A fitted model's guesses for possibly hypothetical materials (not simulated directly).

* Ti2MnRh2CuGa2 (P-4m2): ML-r2SCAN meta-GGA E_form -0.60 eV per atom
* Fe4AlSi3 (R3): ML-r2SCAN meta-GGA E_form -0.25 eV per atom